Be2O8V2Zn (P-3, No. 147), (11-20) facet, from the bulk band edges by ML-HSE06 hybrid DFT -> VBM depth below vacuum 9.41 eV
Ac4Cr6O15 (Ima2, No. 46) by ML-r2SCAN meta-GGA -> εs 19.9
amorphous SiO2/HfO2 with a mixed-oxide dipole layer (75% Dy, 25% Tc) by ML-r2SCAN meta-GGA (remark: a learned potential made the glass; this method failed a lab check; the HfO2 is largely crystalline) -> threshold-voltage change (ΔVTH) -0.334 V
GaMnSi (I4mm, No. 107), (0 0 1) facet by ML-r2SCAN meta-GGA -> surface energy 1.80 J m-2
Al16BiN8P7 (I-4, No. 82), (1 0 0) facet by ML-r2SCAN meta-GGA -> surface energy 1.46 J m-2
Ca2EuF8Na (I4/mmm, No. 139) by ML-r2SCAN meta-GGA -> hole effective mass mh* 19.3 m0
melt-quenched amorphous In–Ge–Se (9 at.% In, 39 at.% Ge and 52 at.% Se) by ML-r2SCAN+rVV10 (remark: a learned potential made the glass) -> formation energy per atom (E_form) -0.21 eV/atom
In3O4P (P63, No. 173), point defect F_O, defect formation energy minimized over growth conditions by ML-r2SCAN with HSE06 band edges (remark: further charges may be stable) -> defect formation energy with EF halfway between the VBM and CBM 1.11 eV
GaAsO4 (P3121), C on As's site by ML-r2SCAN with HSE06 band edges (remark: further charges may be stable) -> acceptor level (0/−1) above Ev 2.69 eV
Tc impurity in Cu at T = 400 K by ML-r2SCAN meta-GGA -> grain boundary segregation free energy -0.31 eV
Ni14SiTi (C2/m, No. 12) by ML-r2SCAN meta-GGA -> plasma energy ħω_p 3.26 eV
melt-quenched amorphous Si–As–Se–S (6 at.% Si, 54 at.% As, 19 at.% Se and 21 at.% S) by an ML model of a learned potential -> ρ_mass 3.69 g/cm³
Nb2O12Sr2Ti3 (P-1, No. 2) by ML-HSE06 hybrid DFT -> enthalpy of formation -3.11 eV/atom
P4Ti3W (I-43m, No. 217) by ML-r2SCAN meta-GGA -> shear modulus of elasticity 93 GPa
Tl2CsBr8 (Cm) by ML-r2SCAN+U+rVV10 -> electron effective mass m* 2.54 m0
AsAu3Se6Y2 (Pc, No. 7) by ML-r2SCAN meta-GGA -> shear modulus of elasticity 16.9 GPa
YScRu (P-62m) by ML-r2SCAN meta-GGA (remark: without LO-TO splitting) -> ω_max(Γ) 243 cm⁻¹
P6/mmm TaB2(0001) on P63/mmc GaS(0001) by ML-r2SCAN+rVV10 (remark: this method failed a lab check) -> separation work 1.70 J m-2
PtIn2/GaAs(001) Schottky contact by ML-r2SCAN with HSE06 band edges (remark: this method failed a lab check) -> electron barrier height 0.78 eV
ZnO(10-10) covered by RbAgO(110) by ML-r2SCAN+rVV10 (remark: this method failed a lab check) -> separation work 0.85 J m-2
ML MoSSe (S side down) supported on HfSiS by ML-r2SCAN+rVV10 with HSE06 band edges (remark: this method failed a lab check) -> electron barrier height 0.48 eV
melt-quenched amorphous Ge–Si–Te–Se (39 at.% Ge, 3 at.% Si, 24 at.% Te and 34 at.% Se) by ML-r2SCAN+D3 (remark: a learned potential made the glass) -> formation energy per atom (ΔEf) -0.07 eV/atom
FeMnNbRu (F-43m, No. 216) by ML-r2SCAN meta-GGA -> bulk modulus B 185 GPa
UO2(OLi)2 (Cmce), (001) surface, from the bulk band edges by ML-r2SCAN+rVV10 -> VBM depth below vacuum 6.33 eV